Surrogate-model predictions

Sb(0001) on Si-ended Mo5Si3(110) (W5Si3 structure)
functional: ML-predicted r2SCAN+rVV10
remark: this method has passed no lab check, and failed one on pairs that react
work of interfacial separation per unit area: 0.97 J/m2

R-3m SmSI(0001) on Pnma BeAl2O4(100)
functional: ML-predicted r2SCAN+rVV10
interface separation energy: 0.36 J/m2

orthorhombic W2C(101) deposited on tetragonal Ba2ZnN2(101)
functional: ML-predicted r2SCAN+rVV10
remark: this method failed a lab check: work of separation
interface separation energy: 2.52 J/m2

cubic Mo3Ga(110) deposited on tetragonal AlInAs2(112) [zincblende (110)]
functional: ML-predicted r2SCAN+rVV10
remark: this method failed a lab check: work of separation
interface separation energy: 2.99 J/m2

tetragonal CuAl2(101) deposited on cubic PrN(100)
functional: ML-predicted r2SCAN+rVV10
remark: this method failed a lab check: work of separation
interface separation energy: 1.56 J/m2

orthorhombic Cu2GeTe3(101) deposited on cubic VTc(111)
functional: ML-predicted r2SCAN+rVV10
interface separation energy: 3.36 J/m2

P63mc MoN(11-20) on Fm-3m Au(111)
functional: ML-predicted r2SCAN+rVV10
interface separation energy: 2.4 J/m2

cubic CoSi2(111) deposited on trigonal Sc2C(0001)
functional: ML-predicted r2SCAN+rVV10
interface separation energy: 3.36 J/m2